MnS6F2 in C2/m
functional: ML-r²SCAN+rVV10 and HSE06
electronic permittivity: 4.37

orthorhombic LiAg2VS4 in #31
functional: ML-DFT-r2SCAN
electronic permittivity by r2SCAN: 7.69

hexagonal RaPb3O4 in #190
functional: ML-DFT-r2SCAN
electronic permittivity by r2SCAN: 5.17

monoclinic MgZn2B4Mo2S11 in #9
functional: ML-DFT-r2SCAN
electronic permittivity: 7.21

triclinic Bi7InTi16O44 in #1
functional: ML-DFT-r2SCAN
electronic permittivity: 5.81

orthorhombic Nd3MnInS7 in #71
functional: ML-DFT-HSE06
electronic permittivity: 6.44

monoclinic CsGa3[AlP2O8(OH)2]2·2H2O in #12
functional: ML-r²SCAN+U and HSE06
electronic permittivity: 2.55

monoclinic Sc3Ga5O12 in #6
functional: ML-DFT-r2SCAN
electronic permittivity by r2SCAN: 3.93

tetragonal Ca2CoSbO6 in #139
functional: ML-r²SCAN+U and HSE06
electronic permittivity: 4.54

monoclinic FeNO4 in #13
functional: ML-r²SCAN+U and HSE06
electronic permittivity: 3.35

Sr6YAl(BO3)6 in R-3
functional: ML-DFT-r2SCAN
electronic permittivity: 3.02

monoclinic Mn3Bi16RuBr8 in #4
functional: ML-DFT-r2SCAN
electronic permittivity by r2SCAN: 11.1